Estimates for ideal, clean interfaces

estimated r2SCAN+rVV10 gives orthorhombic Cu3Sn(100) on a rhombohedral Ge4As2Te7(0001) substrate (remark: this method failed a lab check: work of separation) an interface separation energy of 0.7 J m-2. estimated r2SCAN+rVV10 gives the interface between Fe(110) and CrB-structured NbB(010) (remark: this method has passed no lab check, and failed one on pairs that react) a work of interfacial separation per unit area of 4.4 J m-2. estimated r2SCAN+rVV10 gives delafossite PtCoO2(0001) on a C15 ScNi2(110) substrate an interface separation energy of 5.8 J m-2. estimated r2SCAN+rVV10 predicts that cubic ThN(100) on a cubic Cu3VS4(110) substrate (remark: this method failed a lab check: work of separation) has an interface separation energy of 1.5 J m-2. estimated r2SCAN+rVV10 gives L12 VIr3(110) on a trigonal Sm2O2Se(01-11) substrate (remark: this method failed a lab check: work of separation) an interface separation energy of 2 J m-2. estimated r2SCAN+rVV10 predicts that the interface between Mo(110) and ruthenium diboride-structured OsB2(110) (remark: this method has passed no lab check, and failed one on pairs that react) has a work of interfacial separation per unit area of 5 J m-2. estimated r2SCAN+rVV10 gives I4/mcm Fe2B(211) on Pm-3m CoGa(110) an interface separation energy of 3.7 J m-2. estimated r2SCAN+rVV10 gives hexagonal MnAs(10-10) on a tetragonal Pd4Se(001) substrate an interface separation energy of 2.5 J m-2. estimated r2SCAN+rVV10 predicts that I4/mcm W5Si3(110) on P6222 TaGe2(10-10) has an interface separation energy of 3.6 J m-2. estimated r2SCAN+rVV10 gives I4/mcm Ta5Si3(110) on Pm-3m SrTl(111) an interface separation energy of 2.2 J m-2. estimated r2SCAN+rVV10 predicts that cubic NbC(100) on a cubic YNiBi(110) substrate (remark: this method failed a lab check: work of separation) has an interface separation energy of 1.7 J m-2. estimated r2SCAN+rVV10 gives trigonal Co2AlSi2(11-20) on a tetragonal Hf2Si(001) substrate an interface separation energy of 4 J m-2.